Formula  Space group  System  Method  γ_surf [J/m²]
La2PtGe3  P6/mmm  (21-31) surface  ML-r²SCAN  1.0
Ba3LaCu2As3  I4/mmm  (110) surface  ML-r²SCAN+rVV10  0.7
Y2Mn3S5  P-6m2  (20-23) surface  ML-r²SCAN+rVV10  0.9
monoclinic Ag₂Gd₆NaTe₃C₆  Cm, no. 8  (010) face  ML-r²SCAN  0.8